Estimates for ideal, clean interfaces

formula & theory & remark & work of separation W$_{sep}$ [J/m2] \\
\hline
hexagonal Co(10-10) grown on BiNbO$_{4}$(100) & estimated r2SCAN+rVV10 & this method failed a lab check: work of separation & 1.63 \\